Calculated results with some random noise added

- HfO2 [Pca21], Ta on Hf's site next to Y on Hf's site: approximate HSE binding energy (positive means attraction) for (Ta_Hf-Y_Hf)⁻ from Ta_Hf⁰ + Y_Hf⁻ 0.27 eV